## ordered Hg0.2Cd0.8S (space group R3m), Hg_Cd
ML-hybrid DFT (HSE06) results
remark: further charges may be stable
(1-/0) CTL above the VBM: 1.9 eV

## SnFeLa3 (space group Pm-3m)
ML-DFT (r2SCAN) results
G-modulus: 29 GPa

## P-3m1 Ge2As2Te5(0001) covered by P4/mbm V3B2(100)
ML-r2SCAN+rVV10 with HSE06 band edges results
remark: this method failed a lab check
electron barrier height: 0.1 eV

## amorphous Ge32Sb18Si13Te37
ML-r2SCAN+rVV10 results
remark: a learned potential made the glass
formation energy per atom (E_form): 0.1 eV/atom

## Au2NiGaZnO7 (space group C2/c)
ML-r2SCAN+U results
mh: 2.7 m_e

## monolayer MoS2 on Sb(0001)
ML-r2SCAN+rVV10 results
unrelaxed work of adhesion: 0.3 J/m2

## RuV3Zr2 (space group P4_2/mmc), (100) facet
ML-DFT (r2SCAN) results
γ_surf: 2.4 J/m2

## IrAl16Mn6Ti3 (space group P-6m2)
ML-DFT (r2SCAN) results
G-modulus: 79 GPa

## GaCuSr2O3S (space group P4/nmm), Mg_Ga
ML-hybrid DFT (HSE06) results
remark: further charges may be stable
(1-/0) CTL above the VBM: 0.0 eV

## melt-quenched amorphous antimony-selenium-sulfur (51 at.% Sb, 27 at.% Se and 22 at.% S)
ML-r2SCAN with HSE06's shift results
remark: a learned potential made the glass; this method failed a lab check
predicted optical band gap Eg from the Tauc plot: 0.9 eV

## LaGaO3(100) (orthorhombic perovskite structure) with a Zn(0001) overlayer
ML-r2SCAN+rVV10 results
remark: this method failed a lab check
interfacial work of separation: 0.8 J/m2

## marcasite-type osmium ditelluride, C_Te
ML-hybrid DFT (HSE06) results
remark: further charges may be stable
(1-/0) CTL above the VBM: 0.7 eV

## melt-quenched amorphous Ge19.7W6.9Sr4.6Bi1.6O67.2
ML-r2SCAN+rVV10 results
remark: a learned potential made the glass
elastic modulus: 46 GPa

## WNiCa2O6 (space group Fm-3m), (111) facet, from the bulk band edges
ML-r2SCAN+U results
ionization potential (IP): 5.1 eV

## Zr3MgN (space group Pmmm), V_N×, in the nitrogen-rich limit
ML-DFT (r2SCAN) results
E_f: 4.5 eV

## CoGaO2 (space group P2/c)
ML-r2SCAN+U results
ΔHf: -1.4 eV/atom